Calculated results with some random noise added

With approximate HSE06, we obtain for the La_Hf-H_i complex in monoclinic HfO2 (space group P21/c) a +1/0 thermodynamic level (from VBM) of 0.83 eV.
With approximate HSE06, we obtain for a vacancy of La next to a vacancy of O in A-La2O3 a position of the -1/-2 level above the VBM of 4.47 eV.
With approximate HSE06, we obtain for a vacancy of Si next to interstitial H in 4H-SiC (remark: v_Si–H_i can rearrange into a lower defect) an energy of the -1/-2 transition above the valence band top of 2.37 eV.
Calculations on N on O's site next to Zn on Ga's site in monoclinic Ga2O3 with approximate HSE06 yield a transition level above valence band (-1/-2) of 3.05 eV.
With approximate HSE06, we obtain for the N_O-Ti_Zr pair in monoclinic ZrO2 a transition level above valence band (+4/+3) of 1.28 eV.
With approximate HSE06, we obtain for one H atom in an interstitial position and P substituting for Si on neighbouring sites in α-quartz SiO2 (remark: P_Si–H_i(+2) is lower with its parts further apart) a thermodynamic charge transition level (+2/0) from the valence band of 3.57 eV.
Calculations on O on N's site next to Si on N's site in β-Si3N4 (space group P63/m) with approximate HSE06 yield a thermodynamic -1/-2 level above the valence band of 4.08 eV.